Estimates, from a fitted model

Columns: ML-estimated highest zone-centre phonon frequency [cm⁻¹]; ML-estimated average atomic volume [Å³]; ML-estimated tensile modulus [GPa]; ML-estimated T_m [K]
Ru₂Sn₂Tb 255, 20.2, 120, 1800
CdBr2O6 839, 15.61, 38, 620
CdHfN2 612, 12.75, 220, 2100
Bi₂Br₉Cl₁₈Rb₉Ti₃ 354, 31.2, 19, 740
Co4B3N2 952, 8.09, 330, 1500
MgC1.92Co0.08 1909, 12.64, 90, 1300
AlOTi₃ 544, 13.83, 200, 2000
MgCr₀.₁₃Sm₁.₈₇O₄ 666, 12.90, 190, 2300
As₄Bi₂O₁₆Pb₃ 851, 14.47, 80, 1200
K2NaSc0.98Cr0.02F6 524, 15.12, 64, 1200
CrCO3 1462, 9.39, 190, 1500
Cr2Bi 253, 18.32, 80, 1300
MgZrO3 (space group R-3) 679, 11.34, 230, 2300
BrCuSe₂ 220, 25.2, 32, 620
NiPdSe₂ 240, 17.10, 77, 1100
Ca2PtO2Cl2 581, 17.46, 78, 1300